A fitted model's guesses (not simulated directly).

Q: What does ML-r2SCAN+rVV10 give for HfU2SiF3 [P-1]?
A: The ε″(633 nm) is 11.

Q: What does ML-r²SCAN give for La₃O₂F₅ [Pnma, no. 62]?
A: The hole DOS effective mass is 7 m_0.